## lithium cerium chromium oxide (Li2CeCrO6) (P4mm)
ML-DFT-r2SCAN results
electron DOS mass m_de: 16.9 m0

## cubic Yb(110)/cubic perovskite RbCaF3(110) interface
ML-r²SCAN+rVV10 results
minimum atom–atom distance between film and substrate: 2.23 Å

## Sc-Zn-In-Ga compound Sc4Zn2InGa (R-3m)
ML-DFT-r2SCAN results
interband ε_2 at 1.25 eV: 25.9

## Hf-Y-Al compound Hf6YAl5 (Cmmm)
ML-DFT-r2SCAN results
density of electronic states at ε_F: 0.78 per eV per atom

## Ba-La-Mn compound BaLa2Mn (R3m)
ML-DFT-r2SCAN results
rms band velocity at the Fermi level: 2.22 ×10⁵ m/s

## orthorhombic Pt2Ge3(100)/hexagonal NbN(10-11) interface, coincidence cell 4
ML-r²SCAN+rVV10 results
contact potential: 0.98 eV

## Pd-Ga compound PdGa4 (Ccce)
ML-DFT-r2SCAN results
reflectivity (450 nm): 71.7 %

## Co9 Hf3 In4 Ir4 Pd12 (I4/mmm)
ML-DFT-r2SCAN results
solar energy absorption of an opaque layer: 38.9 %

## Ag2 O12 P4 Sr1 (P4/nbm)
ML-DFT-r2SCAN results
Young's modulus (Y): 77 GPa

## Ge1 K2 S2 Se1 (C2/m)
ML-DFT-HSE06 results
electronic polarizability α_e: 19.5 Å³ per formula unit

## barium manganese arsenide (Ba4MnAs4) (P42/nmc)
ML-r²SCAN+rVV10 results
Pugh ratio (K/G): 2.22

## I1 O4 P1 Pb2 (P21/c)
ML-DFT-r2SCAN results
formation energy per atom including spin-orbit coupling: -1.74 eV/atom

## Y-Mg-Zr compound Y4Mg5Zr (P4/mmm)
ML-DFT-r2SCAN results
density of electronic states at ε_F: 0.85 per eV per atom

## Bi2 O9 Sb2 Sr1 (Cmc21), (110)-oriented surface, from the bulk band edges
ML-DFT-HSE06 results
conduction band minimum below the vacuum level: 3.91 eV

## glaserite-type Rb3YV2O8
ML-r²SCAN+SOC results
spin-splitting energy ΔE (CB): 0.0 meV

## Mo-Ti compound MoTi4 (Im-3m)
ML-DFT-r2SCAN results
stiffness matrix element C12: 107 GPa